Surrogate-model predictions for known or invented materials (not calculations)

Crystal  Theory  Interface dipole (ID) [eV]
monoclinic SrBi2O4(100) deposited on hexagonal perovskite Ba5Ta4O15(0001)  ML-r2SCAN+rVV10  0.33
trigonal MgO2H2(0001) deposited on orthorhombic K2Se3(110), fit 2  ML-r2SCAN+rVV10  -0.79
cubic GaSb(111)A deposited on trigonal HfSe2(0001)  ML-r2SCAN+rVV10  -0.71
rhombohedral RbNdSe2(0001) deposited on orthorhombic Ba2ZnBi2(011)  ML-r2SCAN+rVV10  -2.28
P-3m1 CaMg2Sb2(0001) on P42/nmc ZrO2(001), fit 2  ML-r2SCAN+rVV10  -0.26
Pm-3m CsPbCl3(100) on Fm-3m HfO2(110)  ML-r2SCAN+rVV10  0.65
Fm-3m BaF2(111) on Cmcm CaPtO3(110)  ML-r2SCAN+rVV10  -1.03
Fm-3m PbF2(110) on I4/mmm Ca4Sb2O(001)  ML-r2SCAN+rVV10  -0.93
cubic SrTe(100) deposited on columbite MgNb2O6(100)  ML-r2SCAN+rVV10  1.61
cubic NiAl(110) deposited on NaCl-type LiH(100)  ML-r2SCAN+rVV10  2.05
Im-3m Fe(110) on P-3m1 Ce2N2Se(01-11)  ML-r2SCAN+rVV10  1.27
monoclinic LuNbO4(010) deposited on orthorhombic ZnSiN2(010)  ML-r2SCAN+rVV10  -0.19
orthorhombic FeAl3Si2(100) deposited on palmierite-type Ba3V2O8(0001)  ML-r2SCAN+rVV10  3.67
Pm-3m PbTiO3(110) on Fdd2 Sr3As4(010)  ML-r2SCAN+rVV10  0.32
tetragonal CoPt(001) deposited on cubic MgS(100)  ML-r2SCAN+rVV10  1.47
cubic SrF2(110) deposited on cubic SrTiO3(100)  ML-r2SCAN+rVV10  -1.35
cubic ScS(100) deposited on tetragonal LaOF(100), fit 2  ML-r2SCAN+rVV10  1.72
orthorhombic Sr2Ta2O7(010) deposited on CsBaF3(100) (Pm-3m)  ML-r2SCAN+rVV10  1.45
rhombohedral AlF3(0001) deposited on tetragonal PdSe(001)  ML-r2SCAN+rVV10  2.05
P42/mnm ZnSb2O6(101) on R-3c GaF3(01-12)  ML-r2SCAN+rVV10  -2.09
cubic Xe(111) deposited on trigonal SrZn2As2(10-11)  ML-r2SCAN+rVV10  -0.46
cubic Rb2O(111) deposited on BePo(0001)A (P63mc)  ML-r2SCAN+rVV10  -1.84
face-centered cubic Ag(111) deposited on tetragonal InGaSb2(001) [zincblende (100)]  ML-r2SCAN+rVV10  0.35
scheelite-type CaZnF4(112) deposited on cubic PbTe(100)  ML-r2SCAN+rVV10  0.31
orthorhombic BiTi8O7(010) deposited on hexagonal MgTe(11-20)  ML-r2SCAN+rVV10  -1.14
tetragonal MoO2(001) deposited on mullite-type Bi2Al4O9(001)  ML-r2SCAN+rVV10  1.06
perovskite YScO3(100) deposited on orthorhombic RbO(011)  ML-r2SCAN+rVV10  1.46
rhombohedral Ba3Nb2O8(0001) deposited on cubic In2O3(100)  ML-r2SCAN+rVV10  -2.15
orthorhombic InPO4(011) deposited on orthorhombic BaZnOS(010)  ML-r2SCAN+rVV10  0.86
hexagonal ZnO(11-20) deposited on tetragonal Sr4P2O(001), fit 4  ML-r2SCAN+rVV10  1.40
P63/mmc Mg(10-11) on F-43m InP(110)  ML-r2SCAN+rVV10  -0.69
R-3m Cs2O(0001) on P-1 In4Sn3O12(001)  ML-r2SCAN+rVV10  -3.33